Estimated by a model fitted to DFT

Within ML-r²SCAN+rVV10, tetragonal NbPd3 (101)/tetragonal Ta4N5 (100) is found to have an interfacial work of separation of 3.89 J/m^2.